Machine-learning estimates, not calculations

With estimated r²SCAN+rVV10, we obtain for a film of In (110) on BaAl2Te4 (100) (remark: this method failed a lab check: work of separation) a work of separation per unit area of 0.3 J/m².

Calculations on a film of MgAu (100) on BaHI (001) with estimated r²SCAN+rVV10 (remark: this method failed a lab check: work of separation) yield a work of separation per unit area of 0.4 J/m².

With estimated r²SCAN+rVV10, we obtain for a film of RuSb2 (110) on Na2S (110) a work of separation per unit area of 0.6 J/m².

Calculations on a film of bcc W (100) on Tb (0001) with estimated r²SCAN+rVV10 yield a work of separation per unit area of 4.2 J/m².

With estimated r²SCAN+rVV10, we obtain for a film of Ba3SnO (100) on CuAl (10-1) a work of separation per unit area of 1.7 J/m².

With estimated r²SCAN+rVV10, we obtain for a film of Be (0001) on Al5C3N (0001) (remark: this method failed a lab check: work of separation) a work of separation per unit area of 1.2 J/m².

With estimated r²SCAN+rVV10, we obtain for Cmcm NbB(001) on I4/mmm In(110) a work of separation per unit area of 2.3 J/m².

With estimated r²SCAN+rVV10, we obtain for a film of Na (110) on Ti-terminated 312 MAX-structured Ti3SiC2 (0001) (remark: this method has passed no lab check, and failed one on pairs that react) an interface separation energy of 1.3 J/m².